Machine-learning estimates, not calculations

formula, system, theory, binding energy (positive if they attract) (between neutral defects) [eV]
4H-silicon carbide, pair made of a cadmium-on-carbon substitution and a sulfur-on-carbon substitution, ML-estimated HSE06, 3.81